These calculated values have been blurred a little, so none is exact.

Approximate r2SCAN meta-GGA predicts the segregation energy relative to bulk silicon for Bi substituting for Si at the interface between GaP and the Si(001) substrate (0.84 × 10¹⁴ atoms per square centimeter) to be about 0.02 eV.
If approximate r2SCAN+rVV10 with HSE06 band edges is used for Rh(111) bonded to AlN(10−10) (wurtzite structure), the resulting electron Schottky barrier is about 3.14 eV.
The entry for tetragonal Li2CN2(101)/tetragonal BaTiO3(110) records the approximate r2SCAN+rVV10 with HSE06 band edges valence-band offset (Li2CN2 minus BaTiO3) as about 1.2 eV.
Checked the approximate r2SCAN+rVV10 with HSE06 band edges conduction-band offset (AgScO2 minus SiC) for rhombohedral AgScO2(01-12)/4H SiC(10-10) and got -0.66 eV.
The approximate r2SCAN meta-GGA result for the energy at the top of the highest solute-atom jump of vacancy-assisted diffusion of substitutional Mg on In sites in zinc-blende indium monophosphide (q=-4) (remark: The guest and the vacancy have formal charges of one sign, so they may repel, and be kept together only by the definition; In r2SCAN a form with the empty site further from the guest, or the host further rearranged, lies up to 0.2 eV below the lowest compact form) is 1.42 eV.
For the W_ad (unrelaxed) of the RuAl(110)/single-layer GaSe contact, approximate r2SCAN+rVV10 yields 0.18 J/m^2.
In the case of a Sn–Ga defect pair (Sn_Si–Ga_Si) in c-elemental silicon, the E_b (neutral defects, positive means attraction) from approximate HSE06 hybrid DFT is 0.5 eV.
System: Be3Ir on amorphous HfO2 (remark: a learned potential made the glass); functional: approximate r2SCAN meta-GGA; W_sep (unrelaxed): about 4.11 J/m^2.
In the case of Ga in place of Ge or Si at the interface of Si0.5Ge0.5 on Ge(001) (1.55×10¹⁴ per cm²) (remark: the alloy is an ordered stand-in), the segregation energy relative to bulk germanium from approximate HSE06 hybrid DFT is 0.07 eV.
The approximate HSE06 hybrid DFT prediction for the E_b (Sn_Si⁰ + N_i⁺ -> (Sn_Si-N_i)⁺, positive means attraction) of Sn on Si's site next to interstitial N in diamond cubic Si (Fd-3m) is about 0.8 eV.
The approximate HSE06 hybrid DFT value of the energy at the top of the highest solute-atom jump for vacancy-assisted diffusion of substitutional Bi on C sites in diamond-cubic carbon (q=-1) (remark: r2SCAN's barrier changed by -0.99 eV from the smaller supercell to the larger, so it may not be converged in the cell's size) is about 10.24 eV.
Approximate r2SCAN+rVV10 with HSE06 band edges electron Schottky barrier for TiN(001) bonded to Sr-ended SrZrO3(010) (orthorhombic perovskite structure): about 0.9 eV.
Note on Se in place of Ge or Si at the interface of Ge on Si(111) (1.95×10¹⁴ per cm²): energy change on moving the impurity from the main interface site to a substitutional site in the silicon interior with approximate HSE06 hybrid DFT is about -0.04 eV.
When vacancy-assisted diffusion of substitutional Mg on Be sites in wurtzite beryllium monoxide (q=-2) is treated with approximate r2SCAN meta-GGA, the energy at the top of the highest solute-atom jump is about 0.4 eV.
According to approximate r2SCAN meta-GGA, the solute-vacancy binding energy (positive when binding is favorable) for vacancy-assisted diffusion of substitutional Co on W sites in bcc wolfram equals about 0.2 eV.
Entry for Al- or Ga-site Be at the Al0.25Ga0.75As-on-GaAs(001) interface (1.56 × 10¹⁴ atoms per square centimeter): approximate HSE06 hybrid DFT interfacial segregation energy relative to bulk Al0.25Ga0.75As = about -0.1 eV.
